ML-r2SCAN+rVV10 with HSE06 band edges gives ScPd$_3$(100) on top of ZrSe$_2$(0001) (remark: this method failed a lab check) an electron injection barrier of 0.15 eV.
ML-r2SCAN+rVV10 with HSE06 band edges predicts that ZrH$_2$(112) on top of Bi$_2$Sn$_2$O$_7$(110) (remark: this method failed a lab check) has an electron injection barrier of 0.59 eV.
ML-r2SCAN+rVV10 with HSE06 band edges predicts that Na(100) on top of In$_2$Si$_2$O$_7$(010) (remark: this method failed a lab check) has an electron injection barrier of 0.63 eV.
ML-r2SCAN+rVV10 with HSE06 band edges gives body-centered cubic W(110) on top of LiZnP(110) (remark: this method failed a lab check) an electron injection barrier of 0.48 eV.
ML-r2SCAN+rVV10 with HSE06 band edges predicts that Pd(111) on top of BeS(110) (remark: this method failed a lab check) has an electron injection barrier of 1.87 eV.
ML-r2SCAN+rVV10 with HSE06 band edges predicts that TaSi$_2$(0001) on top of SrBi$_2$Ta$_2$O$_9$(110) (remark: this method failed a lab check) has an electron injection barrier of 0.41 eV.
ML-r2SCAN+rVV10 with HSE06 band edges gives TiSi$_2$(001) [Fddd] on top of Ge$_3$N$_4$(10$\bar{1}$0) (remark: this method failed a lab check) an electron injection barrier of 1.42 eV.
ML-r2SCAN+rVV10 with HSE06 band edges gives DyH$_2$(111) on top of MgSiAs$_2$(110), lattice match 2 (remark: this method failed a lab check; 4f levels left out) an electron injection barrier of 0.53 eV.
ML-r2SCAN+rVV10 with HSE06 band edges predicts that ThGe(100) on top of Ca$_4$P$_2$O(001) (remark: this method failed a lab check) has an electron injection barrier of 0.73 eV.
ML-r2SCAN+rVV10 with HSE06 band edges gives monoclinic MoO$_2$(10$\bar{1}$) on top of CaPtF$_6$(01$\bar{1}$2) (remark: this method failed a lab check) an electron injection barrier of 1.27 eV.
ML-r2SCAN+rVV10 with HSE06 band edges predicts that LiGa(110) on top of AgInSe$_2$(110) (remark: this method failed a lab check) has an electron injection barrier of -0.40 eV.
ML-r2SCAN+rVV10 with HSE06 band edges predicts that I4/m Zr5Te4(110) on C2/m Y2Si2O7(110) (remark: this method failed a lab check) has an electron injection barrier of 1.65 eV.
ML-r2SCAN+rVV10 with HSE06 band edges gives Fm-3m ZrN(100) on Pm-3m TlBr(110) (remark: this method failed a lab check) an electron injection barrier of -0.49 eV.
ML-r2SCAN+rVV10 with HSE06 band edges predicts that YP(100) on top of cubic ZrO$_2$(111) (remark: this method failed a lab check) has an electron injection barrier of 1.23 eV.
ML-r2SCAN+rVV10 with HSE06 band edges predicts that P4/mmm Sr2Nb5O9(001) on R-3m Al4C3(0001) (remark: this method failed a lab check) has an electron injection barrier of 0.83 eV.
ML-r2SCAN+rVV10 with HSE06 band edges predicts that Sr(10$\bar{1}$1) on top of Ca$_2$Ge(011) (remark: this method failed a lab check) has an electron injection barrier of 0.33 eV.